Machine-learning estimates, not calculations

hexagonal Zr₃Al₃C₅(0001) on top of bcc V(110) by surrogate r²SCAN+rVV10 => work of separation 3.43 J m⁻²
cubic TiRu(100) on top of cubic RbI(110) by surrogate r²SCAN+rVV10 (remark: this method failed a lab check: work of separation) => work of separation 0.71 J m⁻²
monoclinic Ni₃Sn₄(100) on top of cubic TiRu(110) by surrogate r²SCAN+rVV10 => work of separation 3.35 J m⁻²
tetragonal ZnGa₂Se₄(100) on top of rhombohedral LaAlO₃(011̄2) by surrogate r²SCAN+rVV10 => work of separation 0.35 J m⁻²
hexagonal V₂AlC(0001) on top of monoclinic Ba₂ZnO₃(010) by surrogate r²SCAN+rVV10 (remark: this method failed a lab check: work of separation) => work of separation 1.17 J m⁻²
antiperovskite K₃OI(110) on top of orthorhombic BaI₂(100) by surrogate r²SCAN+rVV10 => work of separation 0.25 J m⁻²
tetragonal CuAl₂(110) on top of L12 CuAu₃(111) by surrogate r²SCAN+rVV10 => work of separation 2.79 J m⁻²
P-3m1 Ag2F(01-11) on P6/mmm NbAu2(10-10) by surrogate r²SCAN+rVV10 => work of separation 3.04 J m⁻²
bcc Na(100) on top of pyrite-type PdSb₂(100) by surrogate r²SCAN+rVV10 => work of separation 1.23 J m⁻²
tetragonal Na₂HgO₂(001) on top of M'-GdTaO₄(001) by surrogate r²SCAN+rVV10 => work of separation 0.64 J m⁻²
antiperovskite K₃OI(110) on top of chalcopyrite ZnSnSb₂(110) by surrogate r²SCAN+rVV10 => work of separation 0.33 J m⁻²
CsCl-type TmTl(110) on top of hexagonal LaGa₂(101̄1) by surrogate r²SCAN+rVV10 => work of separation 1.84 J m⁻²